Estimated by a model fitted to DFT

estimated r2SCAN+rVV10 run on Fm3̄m InTe (110)/R3̄m ScAlCO (011̄2) stack (remark: this method failed a lab check: work of separation) finished: interfacial work of separation = 0.69 J/m^2
estimated r2SCAN+rVV10 run on Fm3̄m Cu (111)/R3̄m GeSb₂Te₄ (0001) stack (remark: this method failed a lab check: work of separation) finished: interfacial work of separation = 1.1 J/m^2
estimated r2SCAN+rVV10 run on P6₃/mmc ZrNi₃ (0001)/P4̄2₁m BaTe₃ (100) stack (remark: this method failed a lab check: work of separation) finished: interfacial work of separation = 2.24 J/m^2
estimated r2SCAN+rVV10 run on Li(110) on TiAl-ended Ti3AlN(001) (antiperovskite structure) (remark: this method has passed no lab check, and failed one on pairs that react) finished: interfacial work of separation = 1.7 J/m^2